Machine-learning estimates, not calculations

[estimated DFT-HSE06] β-Ga2O3 (C2/m), Cl on O's site next to Mn on Ga's site: binding energy of the complex for Cl_O[1+] + Mn_Ga[1-] → (Cl_O–Mn_Ga)[0] (positive = bound) = 0.62 eV
[ML-DFT-HSE06] monoclinic HfO2 (P21/c), Ta on Hf's site next to interstitial Ni: binding energy of the complex for Ta_Hf[1-] + Ni_i[1-] → (Ta_Hf–Ni_i)[2-] (positive = bound) = 0.43 eV